# Machine-learning estimates for materials that may not exist

| Compound | Symmetry | Case | Method | Remark | Result |
|---|---|---|---|---|---|
| Rb2PaPu2Se6 | C2/m | - | ML-HSE | - | estimated energy gap 1.78 eV |
| KYMo2O8 | I-4 | - | ML-r²SCAN+rVV10 | - | modulus of rigidity 40.5 GPa |
| cubic NaCl(100)/tetragonal PrOI(001) | - | - | ML-r²SCAN+rVV10 with HSE06 band edges | 4f levels left out | band offset VBM(NaCl) − VBM(PrOI) -0.83 eV |
| Cu2CdSiTe2Se2 | Fmm2 | Al on Si's site | ML-r²SCAN+rVV10 with HSE06 band edges | further charges may be stable | trap level E_t − E_v (0/-) 0.03 eV |
| PrAu9Zn3 | C2/m | - | ML-r²SCAN | - | E_f -0.35 eV atom⁻¹ |
| arsenene monolayer/Au(110) | - | - | ML-r²SCAN+rVV10 | - | rigid work of separation 1.00 J m-2 |
| zirconium (Zr) | P63/mmc | Pt as a dilute alloying solute | ML-r²SCAN | - | enthalpy of solution from the pure element -1.28 eV |
| Ca0.51Si0.49O1.381N0.073 glass | - | - | ML-r²SCAN+rVV10 | a learned potential made the glass | mass density ρ_m 2.85 g/cc |
| Hf7TaO16 | P1 | - | ML-r²SCAN0 | - | E_f -3.73 eV atom⁻¹ |
| AuTe2O6 | P-31m | - | ML-r²SCAN | - | unscreened plasma frequency 2.27 eV |
| Pd3Ru2Pt | C2 | - | ML-r²SCAN | - | estimated energy gap 0.00 eV |
| amorphous Ge38Sb28Te16Se18 | - | - | ML-r²SCAN with HSE06's shift | a learned potential made the glass; this method failed a lab check | estimated optical gap E_opt from Tauc extrapolation 0.37 eV |
| LiLaNi2Ge2 | P-3m1 | - | ML-r²SCAN | - | intrinsic resistivity at 300 K 26.7 micro-ohm cm |
| In6FeWTe8 | P-4m2 | - | ML-r²SCAN+rVV10 | - | E_f -0.19 eV atom⁻¹ |
| CdInON | Pca21 | Ag on the Cd site | ML-r²SCAN with HSE06 band edges | further charges may be stable | trap level E_t − E_v (0/-) 0.80 eV |
| DyNiAl3 | I4mm | - | ML-r²SCAN | - | intrinsic resistivity at 300 K 13.0 micro-ohm cm |
| Ba2Ag5Al5 | Pmmm | (014) facet | ML-r²SCAN | - | surface energy per unit area 0.82 J m-2 |
| CeNb2C3 | P-3m1 | - | ML-r²SCAN | - | E_f -0.52 eV atom⁻¹ |
| Mn4AlGeC2 | P-6m2 | (0001) facet | ML-BEEF-vdW, on RPBE's structures | - | adsorption energy ΔE_H calculated with the BEEF-vdW functional -0.68 eV |
| CaGd2MgO5 | Pna21 | (210) facet | ML-r²SCAN | - | surface energy per unit area 1.24 J m-2 |
| Nb6Zn3Sn2BPt6 | Fm-3m | - | ML-r²SCAN | - | estimated energy gap 0.00 eV |
| TiMoZn4 | P3m1 | (11-20) surface | ML-RPBE | - | E_ads(N) from RPBE -1.34 eV |
| antimonene monolayer/AuAl2(111) | - | - | ML-r²SCAN+rVV10 | - | rigid work of separation 0.87 J m-2 |
| BaSi6–InAlP2(001) interface | - | - | ML-r²SCAN | - | specific interface energy γ_i -0.65 J m-2 |
| MgCdSn2As4 | I-4 | Co on the Sn site | ML-r²SCAN+rVV10 with HSE06 band edges | further charges may be stable | trap level E_t − E_v (+/0) 0.20 eV |
| ScSe–BeTe(110) interface | - | - | ML-r²SCAN | - | specific interface energy γ_i -0.25 J m-2 |
| Ce2Zn17 | R-3m | (01-12) facet | ML-RPBE | - | E_ads(H) from RPBE -0.31 eV |
| As57Si37Se6 glass | - | - | ML-HSE | a learned potential made the glass | estimated E_g (without band tails) 1.92 eV |
| Fr4K2Np3O12 | C2/c | - | ML-r²SCAN+U | - | estimated energy gap 1.97 eV |
| nickel (Ni) | - | Rh as a dilute alloying solute | ML-r²SCAN | - | enthalpy of solution from the pure element 0.18 eV |
| Ta(110) on ThO2(111) (fluorite structure) | - | - | ML-r²SCAN+rVV10 with HSE06 band edges | - | electron injection barrier 1.75 eV |
| ZrAlP | P-3m1 | (0001) surface | ML-r²SCAN | - | surface energy per unit area 0.79 J m-2 |